{"formula": "Pbca ZnSb(001) on I-42d CuInSe2(101)", "xc": "ML-r2SCAN+rVV10", "interface dipole [eV]": -0.44}
{"formula": "Hf₃Sc₂Zn₈Cu₃", "sg": "P4/nmm", "xc": "ML-r²SCAN", "permittivity at 633 nm (ε2)": 18.8}